Estimates only: a machine-learned model predicted what each named method would give, and no value below is a calculation or measurement. Some random noise has been added.

Applied to the Li interstitial trapped by the TeV complex in Ge (Fd-3m), ML-HSE06 gives the neutral-interstitial binding energy as 1.8 eV.
Estimated neutral-pair binding energy for the nearest-neighbour configuration of an extra Mn atom between lattice sites and a single Zn vacancy in zinc-blende ZnSe (ML-HSE06): about 4.72 eV.
With ML-HSE06, the pair binding energy for P at a site normally held by Hf next to substitutional N on the O site in monoclinic HfO2 (remark: all defects neutral) is 5.0 eV.
The ML-HSE06 functional places the pair binding energy for the P-on-Al substitution and one Ru atom in place of a host Al atom in adjacent positions in the Al2O3 (R-3c) lattice (remark: all defects neutral) at 2.2 eV.
In the ML-r2SCAN description of an interstitial W atom where TiIr meets Si(001) (remark: an idealized interface), the dopant segregation energy is -2.7 eV.
Method: ML-HSE06; property: binding energy (separated minus paired, all defects neutral); structure: La on the Si sublattice adjacent to the Pd-on-Si substitution in SiGe (F-43m); value: 1.15 eV.
In the ML-r2SCAN+rVV10 description of a film of Bi(0001) on ruthenium diboride-type OsB2(110) with 9.0e14 S atoms per square centimetre at the interface (remark: this method has passed no lab check, and failed one on pairs that react), the interfacial work of separation is 0.3 J/m².
Turning to the S_i defect at the interface that Si(111) forms with NbNi3 (remark: an idealized interface), the ML-r2SCAN segregation energy (dopant energy at the best interface site minus that inside the semiconductor) amounts to about -1.75 eV.
For a complex of the Bi-on-O substitution and the O interstitial at nearest-neighbour separation in quartz-type GeO2, the pairing energy (isolated neutral defects minus neutral pair, positive if bound) expected from ML-HSE06 is about 2.27 eV.
According to ML-HSE06, the pairwise binding energy for one Pt atom in place of a host Sr atom as a nearest neighbour of substitutional Mo on the Ti site in SrTiO3 (I4/mcm) (remark: all defects neutral) equals 2.54 eV.
As for the first-neighbour pair formed by Al occupying one Si site and a single Nb interstitial in SiGe, ordered as zinc blende (the real alloy is random), the neutral-pair binding energy (positive when the pair is more stable than its separate neutral parts) with ML-HSE06 comes out at 1.28 eV.
When a defect pair in SiGe, ordered as zinc blende (the real alloy is random) with Bi occupying one Ge site next to Cd occupying one Ge site is treated with ML-HSE06, the defect binding energy (pair and separate parts all uncharged, positive means bound) is 1.32 eV.
Method: ML-r2SCAN; property: best-site segregation energy (interface minus semiconductor interior); structure: the CoAl/Si(001) interface with an interstitial Sc atom (remark: an idealized interface); value: about -2.7 eV.
The ML-r2SCAN value of the best-site segregation energy for an extra W atom between lattice sites located at the Ge(110)/PtSi boundary (remark: an idealized interface) is -3.01 eV.
